Approximate values from a learned model for possibly hypothetical materials (not simulated directly)

PtCs2Se2 (Immm) | ML-r2SCAN+rVV10 | electron band mass: 0.85 mₑ
a-LaHfPbOx (La:Hf:Pb = 55:35:10) | ML-r2SCAN with HSE06's shift (remark: a learned potential made the glass; this method failed a lab check) | estimated Tauc gap: 4.04 eV
Au4Pt8Mg3Y3Ca6 (R-3m) | ML-r²SCAN | shear modulus μ: 32.1 GPa
rhenium (P63/mmc), Hf as a dilute alloying solute | ML-r²SCAN | solution energy referenced to the solute's elemental chemical potential: 0.28 eV
Hf2KN3 (P-3m1) | ML-HSE06 with spin-orbit coupling where it matters, averaged at 300 K, over all directions | direction-averaged hole mass from HSE06: 0.72 mₑ
UAgLuO5 (P21/c) | ML-r2SCAN+rVV10 | estimated bandgap energy: 1.51 eV
La3Sb5O12 (I-43m) | ML-r²SCAN | electron band mass: 4.0 mₑ
CdTi11P24 (R-3m) | ML-r²SCAN | bulk modulus B_0: 122 GPa
Cd2ZrSr2Ge2O10 (P-1) | ML-r²SCAN | static dielectric constant ε_0: 15.7
Ag3Zn4Lu4AsS14 (Cc), V_S⁰ center, S-rich | ML-HSE06+D3 | defect formation energy: 0.77 eV
Hf5Si3(10-10) (P63/mcm) deposited on BN(110) (F-43m) | ML-r2SCAN+rVV10 (remark: this method failed a lab check) | ideal work of separation: 2.77 J/m²
β-Al0.75In0.5Ga0.75O3/β-(Al0.75Ga0.25)2O3 heterostructure, coherently strained to (−201)-oriented β-Al0.75In0.25GaO3 | an ML model of a dielectric-dependent hybrid + SOC (remark: this method failed a lab check) | CBO (β-Al1.5Ga0.5O3 − β-Al0.75In0.5Ga0.75O3): 0.98 eV
Ti2MnO5 (Pbam), V_Ti⁰ center, Ti-rich | ML-r²SCAN | defect formation energy: 8.39 eV
amorphous Si65Al14Y11B10 oxynitride with 74% N | ML-r²SCAN (remark: a learned potential made the glass) | static relative permittivity ε_r: 9.4
Hf (P63/mmc), dilute Au solute | ML-r²SCAN | solution energy referenced to the solute's elemental chemical potential: -0.46 eV
ScTlS2 (R-3m), at 300 K | ML-r²SCAN | lattice thermal conductivity κ_l in the absence of isotopic disorder: 2.09 W/(m K)